# Approximate values from a learned model for possibly hypothetical materials (not simulated directly)

formula; space group; system; theory; remark; result
CrV₅O₁₂; C2; -; ML-r2SCAN+U; -; hole eff. mass 5 mₑ
RbGa₃F₈; P2/m; -; ML-r2SCAN+rVV10; -; effective mass of electrons 1.0 mₑ
amorphous Ga46Sn27Ni27 oxide; -; -; ML-r2SCAN+rVV10; a learned potential made the glass; formation energy -1.8 eV per atom
HfCuZn₄; P6/mmm; -; ML-r2SCAN meta-GGA; -; unscreened plasma frequency 5.3 eV
interface of Cd₀.₁₂₅Mg₀.₈₇₅Se₀.₈₇₅Te₀.₁₂₅ with In₀.₀₆₂₅Al₀.₂₅Ga₀.₆₈₇₅As₀.₃₇₅Sb₀.₆₂₅, strained to AlSb (001); -; -; ML-HSE06 + SOC; this method failed a lab check; VBO (Cd₀.₁₂₅Mg₀.₈₇₅Se₀.₈₇₅Te₀.₁₂₅ − In₀.₀₆₂₅Al₀.₂₅Ga₀.₆₈₇₅As₀.₃₇₅Sb₀.₆₂₅) -1.7 eV
Sn; R-3m; dilute Mg solute; ML-r2SCAN+rVV10; -; heat of solution with respect to the pure elemental solute 0.3 eV
La-Sr-Si-Ti-O glass (cation ratio La:Sr:Si:Ti = 49:36:9:6); -; -; ML-r2SCAN meta-GGA; a learned potential made the glass; formation energy -3.3 eV per atom
amorphous Al51Si32Y17 oxynitride with 32% N; -; -; ML-r2SCAN meta-GGA; a learned potential made the glass; ε(0) 10
amorphous AlNbO4 on monolayer WS2; -; -; ML-r2SCAN with hybrid band edges; "a learned potential made the glass; this method failed a lab check"; ΔE_c (AlNbO₄ relative to WS₂) 0.5 eV
GaPSe₂S₂; C2; -; ML-r2SCAN+rVV10; -; hole eff. mass 0.8 mₑ
single-layer gallium selenide supported on niobium nitride (100); -; -; ML-r2SCAN+rVV10; -; unrelaxed work of adhesion 0.9 J m⁻²
BaZr₂O₅; Cmc2₁; -; ML-r2SCAN meta-GGA; -; electronic dielectric permittivity ε_el (r2SCAN meta-GGA) 4.1